Surrogate-model predictions

At the ML-estimated HSE06 level, Fe in place of one Mo atom next to a Re atom occupying a Mo site in bulk 2H-MoS2 shows a complex binding energy, Fe_Mo(0) + Re_Mo(0) → Fe_Mo–Re_Mo(0) of -0.08 eV.
At the ML-HSE06 level, a complex of C on the B site and Ca in place of one B atom in hexagonal BN shows a pair binding energy for a Fermi level at the valence band's top of 0.26 eV.
At the surrogate HSE06 level, B on C's site next to interstitial Fe in C [Fd-3m] shows a binding energy at E_F = the valence band's top of 2.97 eV.
According to estimated HSE06, a nearest-neighbor pair of a fluorine interstitial and substitutional antimony on the silicon sublattice in 4H-SiC has a charge-neutral pair binding energy of 3.73 eV.
At the ML-predicted r2SCAN level, the -2 state of Ni on the Ca site paired with a Ca vacancy in fluorite CaF2 shows a migration barrier of 1.84 eV.
At the ML-HSE06 level, interstitial Ge beside an extra, interstitial C atom in SiGe, ordered as zinc blende (the real alloy is random) shows a binding energy of the +2 complex of 1.48 eV.
According to ML-estimated HSE06, carbon migration by the interstitial mechanism in In2O3 [Ia-3] (bixbyite, charge +4) has a migration barrier of 1.79 eV.
According to surrogate HSE06, interstitial Lu atoms, q = +3 in La2O3 (hexagonal) has a migration enthalpy of 1.47 eV.